Output of a DFT surrogate for possibly hypothetical materials

Calculations on wurtzite lithium chloride with ML-r2SCAN meta-GGA yield a static relative permittivity of 4.4.

With ML-r2SCAN+rVV10 with HSE06 band edges, we obtain for monolayer MoSSe (S side down) on Ti3C2Cl2 (remark: this method failed a lab check) an electron Schottky barrier of 0.3 eV.

Calculations on BaMg2Sb2(0001)/Ru5Si3(110) with ML-r2SCAN+rVV10 (remark: this method failed a lab check) yield a work of separation of 2.3 J m-2.

Calculations on glassy Sb0.17Te0.28Se0.55 with ML-r2SCAN+D3 (remark: a learned potential made the glass) yield an energy of formation per atom of 0.0 eV atom⁻¹.

With ML-r2SCAN with HSE06 band edges, we obtain for PdPb2/α-Ga2O3(0001) (remark: this method failed a lab check) an electron Schottky barrier of 1.5 eV.

With ML-HSE06 hybrid DFT, we obtain for KSiBO4 (space group I-4) a static relative permittivity of 6.0.

Calculations on the spinel-structured ZnGa2O4(001)/Re(0001) interface with ML-r2SCAN+rVV10 (remark: this method failed a lab check) yield a work of separation of 1.4 J m-2.

With ML-r2SCAN meta-GGA, we obtain for Nb2Ir2InP (space group I-42d) (remark: without LO-TO splitting) a highest Γ-point phonon frequency of 326 1/cm.

With ML-r2SCAN+rVV10, we obtain for a (001)-oriented orthorhombic C7H6NNaO3S2 surface (space group P2_12_12_1) (from the bulk band edges) an ionization energy of 5.3 eV.

With ML-r2SCAN meta-GGA, we obtain for tetragonal Pb2WC8N8 (space group I4/mcm) a static relative permittivity of 11.

With ML-r2SCAN+rVV10, we obtain for glassy Hf0.88Al0.12O1.94 (remark: a learned potential made the glass) a ΔE_form of -3.7 eV atom⁻¹.

Calculations on a (100)-oriented orthorhombic Ga2Ir3Mn surface (space group Cmmm) with ML-r2SCAN meta-GGA yield a vacuum work function of 5.0 eV.

Calculations on monoclinic NaCsSi2O5 (space group P2_1/c) with ML-r2SCAN meta-GGA yield a compression modulus of 39 GPa.

With an ML model of a learned potential, we obtain for glassy Ge0.09Si0.04Te0.6Se0.27 a density ρ of 5.0 g/cm3.

With ML-r2SCAN+rVV10, we obtain for Ag2ZrCl6 (space group R-3) a hole effective mass of 3 m_e.

With ML-r2SCAN+rVV10, we obtain for Fe(110)/hexagonal BN(0001) (remark: this method failed a lab check) a work of separation of 0.5 J m-2.

With ML-r2SCAN meta-GGA, we obtain for triclinic Sn2Ga3Ta3HfO18 (space group P1) a static relative permittivity of 22.

With ML-r2SCAN meta-GGA, we obtain for ErNb5Co7 (space group P-3m1) a formation energy per atom of -0.1 eV atom⁻¹.

Calculations on amorphous Ge72Ti13Cu11Bi4 oxide with ML-r2SCAN+rVV10 (remark: a learned potential made the glass) yield a density ρ of 4.0 g/cm3.

With ML-r2SCAN+rVV10, we obtain for hexagonal Be3TeSe2 (space group P6_1) (remark: without LO-TO splitting) a highest Γ-point phonon frequency of 589 1/cm.

Calculations on orthorhombic aluminium vanadate (space group Cmm2) with ML-r2SCANh yield a static relative permittivity of 24.

With ML-r2SCAN meta-GGA, we obtain for Hf2Ni/BAs(001) an interfacial energy of 0.3 J m-2.

Calculations on Na3Li2Mn5As2P3 (space group Cmm2) with ML-r2SCAN and HSE06 yield an electronic part of the relative permittivity (ε_el) of 8.

With ML-r2SCAN+rVV10, we obtain for a (101)-oriented tetragonal IrBa2O4 surface (space group I4/mmm) a vacuum work function of 2.3 eV.

With ML-r2SCAN+rVV10, we obtain for Nd2O2Se(0001)/body-centered cubic W(110) (remark: this method failed a lab check) a work of separation of 2.1 J m-2.

Calculations on a (012)-oriented orthorhombic Ga3In2As3S3 surface (space group Pmm2) with ML-r2SCAN meta-GGA yield an E_surf of 0.6 J m-2.

With ML-r2SCAN meta-GGA, we obtain for a neutral rhodium vacancy (V_{Rh}) in hexagonal Rh3Y (space group P6_3/mmc) (Rh-rich) a ΔE_f of 1.2 eV.

Calculations on tetragonal Ca5PoS4 (space group I4/m) with ML-r2SCAN+rVV10 yield an electron effective mass of 0.4 m_e.

With ML-r2SCAN meta-GGA, we obtain for tetragonal Ca3Cs4H10 (space group I4/mmm) a hole effective mass of 2.0 m_e.

With ML-r2SCAN meta-GGA, we obtain for the Rh_Th–Th_Rh double antisite in rhombohedral Th6Zn3P3Pt2Rh3 (space group R3m) (charge: 0) an E_f (close antisite pair) of 3.4 eV.

With ML-HSE06+SOC, we obtain for the Zn0.8125Cd0.1875Se/Al0.125Ga0.875As interface, coherently strained to (110)-oriented Ge (remark: this method failed a lab check) a conduction band lineup (Al0.125Ga0.875As measured from Zn0.8125Cd0.1875Se) of 0.2 eV.

With ML-r2SCAN meta-GGA, we obtain for rhombohedral Er4Ba3O9 (space group R32) (at 300 K) a lattice contribution to thermal conductivity in the isotopically pure limit of 1.5 W m⁻¹ K⁻¹.